These calculated values have been blurred a little, so none is exact

hafnium oxide (HfO$_{2}$) [Pca2$_{1}$], Mg–Ti complex (Mg$_{\mathrm{Hf}}$–Ti$_{\mathrm{Hf}}$) by approximate HSE06 (remark: the host may rearrange around Mg_Hf–Ti_Hf(+1); a lower state of Mg_Hf–Ti_Hf(+1) may be missing; the host may rearrange around Mg_Hf(+1)) → pairing energy for Mg$_{\mathrm{Hf}}^{1+}$ + Ti$_{\mathrm{Hf}}^{0}$ -> (Mg$_{\mathrm{Hf}}$–Ti$_{\mathrm{Hf}}$)$^{1+}$ (positive = bound) 0.6 eV